Output of a DFT surrogate for possibly hypothetical materials (not calculations).

| Formula | Theory | Remark | E-modulus [GPa] |
|---|---|---|---|
| amorphous Si51P36Fe7La6 oxide | ML-r2SCAN+rVV10 | a learned potential made the glass | 59 |
| amorphous Ta0.58Zn0.42O1.87 | ML-r2SCAN+rVV10 | a learned potential made the glass | 93 |
| amorphous Ge0.32Se0.49S0.19 | ML-r2SCAN+rVV10 | a learned potential made the glass | 15.1 |
| amorphous Hf0.77Si0.13Al0.1O1.95 | ML-r2SCAN+rVV10 | a learned potential made the glass | 139 |
| amorphous Al0.16B0.62C0.07H0.15 (2.343 g/cm3) | ML-r2SCAN+rVV10 | a learned potential made the glass | 248 |
| amorphous Si0.58B0.28Y0.14O1.79 | ML-r2SCAN+rVV10 | a learned potential made the glass | 58 |
| amorphous GeBOxNy (Ge:B = 58:42, O:N = 89:11) | ML-r2SCAN+rVV10 | a learned potential made the glass | 45.7 |
| amorphous Si72Y15La13 oxide | ML-r2SCAN+rVV10 | a learned potential made the glass | 73 |
| amorphous Zn82Lu18 oxide | ML-r2SCAN+rVV10 | a learned potential made the glass | 91 |
| amorphous Ge0.66In0.23Ga0.11O1.83 | ML-r2SCAN+rVV10 | a learned potential made the glass | 73 |
| amorphous Co49Mg26Al25 oxide | ML-r2SCAN+rVV10 | a learned potential made the glass | 117 |
| amorphous Si0.73Sr0.15Y0.12O1.79 | ML-r2SCAN+rVV10 | a learned potential made the glass | 68 |
| amorphous Si0.38Al0.33Y0.29O1.69 | ML-r2SCAN+rVV10 | a learned potential made the glass | 100 |
| amorphous Ga0.38Zn0.33In0.29O1.33 | ML-r2SCAN+rVV10 | a learned potential made the glass | 103 |
| amorphous B0.29P0.71 | ML-r2SCAN meta-GGA | a learned potential made the glass; the modulus is about 15% above a fully relaxed glass's | 80 |
| amorphous AlCaBZrOxNy (Al:Ca:B:Zr = 39:36:20:5, O:N = 82:18) | ML-r2SCAN+rVV10 | a learned potential made the glass | 91 |
| amorphous Y0.06Sb0.18Te0.07Se0.69 | ML-r2SCAN+rVV10 | a learned potential made the glass | 19.7 |
| Co0.6Na0.2Zr0.07P0.13 glass | ML-r2SCAN meta-GGA | a learned potential made the glass; the modulus is about 15% above a fully relaxed glass's | 76 |
| Co0.78Si0.06P0.16 glass | ML-r2SCAN meta-GGA | a learned potential made the glass; the modulus is about 15% above a fully relaxed glass's | 167 |
| amorphous Al50Ge25Ta25 oxide | ML-r2SCAN+rVV10 | a learned potential made the glass | 106 |
| amorphous La80Hf16Sc4 oxide | ML-r2SCAN+rVV10 | a learned potential made the glass | 87 |
| amorphous Si37Te47S16 | ML-r2SCAN+rVV10 | a learned potential made the glass | 17.7 |
| amorphous In0.14Te0.74Se0.05S0.07 | ML-r2SCAN+rVV10 | a learned potential made the glass | 21.4 |
| amorphous Ga0.49In0.24S0.27 | ML-r2SCAN+rVV10 | a learned potential made the glass | 58 |
| amorphous Ge0.85Pb0.15O1.85 | ML-r2SCAN+rVV10 | a learned potential made the glass | 43.4 |
| amorphous Hf86Mg8Si6 oxynitride with 50% N | ML-r2SCAN+rVV10 | a learned potential made the glass | 162 |
| amorphous SiBaOxNy (Si:Ba = 79:21, O:N = 80:20) | ML-r2SCAN+rVV10 | a learned potential made the glass | 74 |
| amorphous As0.08Sb0.19Se0.73 | ML-r2SCAN+rVV10 | a learned potential made the glass | 16.7 |
| amorphous Zn73La19Si8 oxide | ML-r2SCAN+rVV10 | a learned potential made the glass | 83 |
| amorphous Si71B22C7 | ML-r2SCAN meta-GGA | a learned potential made the glass; the modulus is about 15% above a fully relaxed glass's | 106 |
| amorphous As52P33Ba15 oxide | ML-r2SCAN+rVV10 | a learned potential made the glass | 42.2 |
| Co0.77Y0.1Al0.05B0.08 glass | ML-r2SCAN meta-GGA | a learned potential made the glass; the modulus is about 15% above a fully relaxed glass's | 123 |